| compound | symmetry | functional | imaginary part of the interband dielectric function at 5 eV |
|---|---|---|---|
| hexagonal Sr<sub>2</sub>Ca<sub>2</sub>Si<sub>2</sub>NiPt | #194 | ML-r²SCAN | 5.01 |